Co2MoSi (P21) by ML-r²SCAN → enthalpy of formation -0.2 eV per atom
tetragonal Ca₄AgSb₂(112) surface (No. 122) by ML-r²SCAN → surface energy σ 0.6 J/m^2
WIr₃ deposited on Si(001), with interfacial Ge by ML-r²SCAN with HSE06 band edges (remark: this method failed a lab check) → n-type Schottky barrier height 0.6 eV
2L-MnBi₂Te₄ by ML-r²SCAN+rVV10 (remark: this method failed a lab check) → work of separation W_sep 0.30 J/m^2